Every entry in this file is a machine-learned estimate of what the listed functional would return, not a calculated or measured result. Some random noise has been added.

For interstitial chlorine at the junction of V₃Pd (relaxed from COD 1523039) and Si(111) (remark: an idealized interface), we find the ML-predicted r²SCAN segregation energy (minimum dopant energy over interface sites minus its energy within the semiconductor) to be about -3.81 eV.
The ML-predicted r²SCAN prediction for the relaxed interfacial work of separation of a layer of Pd(111) on a substrate of A-type sesquioxide-type La₂O₃(0001) with an amount of oxygen equivalent to 0.44 ML sandwiched between them (remark: not checked against measurements) is 1.2 J m⁻².
The ML-predicted HSE result for the pair binding energy (positive = bound) for neutral defects of N on C's site next to P on C's site in 3C-SiC (F-43m) is 1.53 eV.
The predicted interfacial segregation energy for boron on the Si sublattice at the boundary between Si(111) and a film of Mo₃Ge (remark: an idealized interface), using ML-predicted r²SCAN, is -0.6 eV.
The entry for substitutional arsenic on the Si site at the a-Hf₀.₅Zr₀.₅O₁.₄₅N₀.₃₆/Si(001) interface (remark: an idealized interface; a learned potential made the glass) records the ML-predicted r²SCAN interface segregation energy as -0.8 eV.
Within the ML-predicted HSE approximation, the binding energy of the complex (neutral defects, > 0 is attractive) for the In_Ge–Zr_Ge complex in diamond-cubic Ge (Fd-3m) takes the value -0.3 eV.
This section concerns a La–Sc defect pair (La_Ge–Sc_i) in zinc-blende Si0.5Ge0.5 (atomically ordered alloy), whose binding energy Eb (neutral pair from neutral constituents, positive = bound) in ML-predicted HSE is 2.34 eV.
The segregation energy (minimum dopant energy over interface sites minus its energy within the semiconductor) that ML-predicted r²SCAN assigns to the gallium-on-Ge substitution at the boundary between Ge(110) and a film of V₃Ge (remark: an idealized interface) is -0.4 eV.
The ML-predicted r²SCAN number for the relaxed work of separation of a film of TiN(001) on α-MoB-type MoB(112) with an amount of nitrogen equivalent to 0.39 ML at the interface (remark: not checked against measurements) is 1.14 J m⁻².
Density functional theory with ML-predicted HSE puts the binding energy (positive if they attract) (between neutral defects) for the Sb_O-Bᵢ associate in wurtzite beryllium oxide (No. 186) at 4.73 eV.
Going by ML-predicted HSE, the E_bind (neutral defects, > 0 is attractive) for the complex formed by a substitutional W impurity and a B interstitial defect in silicon-I should be 4.59 eV.
The value we adopt for the ML-predicted HSE attachment energy (one extra neutral interstitial joining a neutral cluster, positive if bound) of one hydrogen atom in an interstitial position attached to a vacant site bordered by four Bi in substitutional positions in diamond cubic Si (Fd-3m) is 0.9 eV.
In the ML-predicted r²SCAN description of a substitutional tin atom at the junction of a-Al₂Mg₂O₅ and Si(001) (remark: an idealized interface; a learned potential made the glass), the segregation energy is -0.3 eV.
Estimated dopant segregation energy (positive if the dopant prefers the semiconductor interior to every interface site) for bismuth at a site normally held by Si at the SiGe(001) face beneath a layer of VRh₃ (relaxed from COD 1523066) (remark: an idealized interface) (ML-predicted r²SCAN): about -1.3 eV.
